Machine-learning estimates, not calculations

## orthorhombic RuSb2(010)/monoclinic LaNbO4(110)
surrogate r2SCAN+rVV10 results
work of separation: 0.48 J/m²

## cubic Na(110)/cubic NaI(100)
surrogate r2SCAN+rVV10 results
remark: this method failed a lab check: work of separation
work of separation: 0.16 J/m²

## PtSi(011) (MnP structure)–Mo(110) interface
surrogate r2SCAN+rVV10 results
remark: this method has passed no lab check, and failed one on pairs that react
work of separation: 3.83 J/m²

## rhombohedral Sb2Te3(0001)/trigonal Er2O2Se(0001)
surrogate r2SCAN+rVV10 results
work of separation: 0.3 J/m²

## P63/mmc MnSb(10-10) on Fd-3m YNi2(110)
surrogate r2SCAN+rVV10 results
work of separation: 2.7 J/m²

## tetragonal CoPt(001)/orthorhombic Rb2Se3(110)
surrogate r2SCAN+rVV10 results
remark: this method failed a lab check: work of separation
work of separation: 1.7 J/m²

## tetragonal Ti2N(210)/orthorhombic Ir3Si4(100)
surrogate r2SCAN+rVV10 results
work of separation: 3.96 J/m²

## tetragonal Ti3Ge(110)/hexagonal Na3As(0001)
surrogate r2SCAN+rVV10 results
remark: this method failed a lab check: work of separation
work of separation: 0.91 J/m²